Estimates, from a fitted model

ML-estimated band gap [eV]:
K2Pt0.6Pd0.4Br4 | 1.6
Dy2Sr3P4S16 | 3.1
CuGeO | 1.7
FeCaSeN | 0.8
MgPr2BaO5 (No. 140) | 4.7
Bi2ZnK2Se5 | 1.3
LuSmBa2Te5 | 1.3
Cd0.99Zn0.01S | 2.4
Rb2Sn0.8Ge1.2Hg3S8 | 2.6
Yb2Al2CuCCl10 | 2.9
Li1.31Ag0.69CdGeS4 (No. 31) | 2.7
Zn0.8Cd0.5Se0.5S0.2 | 1.6
Tl2Cd3Te4 | 1.3
AgAl0.94Ga0.06Te2 (No. 122) | 2.2
LiPb4Sb3O12 | 3.2
AlCsAs2O7 | 5.2
GaAs0.97P0.03 | 1.4
In3Ba6Rb2Sb7S22 | 2.1
AgCd0.1Hg0.9SBr | 2.2
SrAu1.8V0.2O4 | 1.9
Mo2BiFeO9 (No. 62) | 2.0
AgK3Si3O8 | 4.5
Cd0.3Mg0.7F2 | 9.0
ClO2PbY | 3.7
FeCa2BrO3 (No. 129) | 2.2
Ag5Se2F | 1.0
Bi2HgBa2Se6 | 1.3
tellurium disulfide (TeS2) | 1.8
Ba4SnBi4S12 | 1.2
Ag2SrSiSe4 | 1.6
OsPO0.52S0.48 | 1.4
MoO1.9Se0.1 | 1.2